Surrogate-model predictions

When Nb substituting for Hf with a single In atom replacing Hf as its nearest neighbour in monoclinic HfO2 in P21/c is calculated with ML-predicted HSE06, the binding energy of the complex formed via In_Hf(-1) + Nb_Hf(+1) → In_Hf–Nb_Hf(0) is 0.34 eV.
We ran ML-HSE06 on Ga in place of one C atom paired with O substituting for Si in 4H-SiC and found that its binding energy with pair and constituents neutral is 2.95 eV.
We ran ML-HSE06 on sulfur on a lattice site adjacent to vanadium at an interstitial site in Si and found that its binding energy (positive if they attract) (Fermi level at the conduction band's bottom) is 1.65 eV.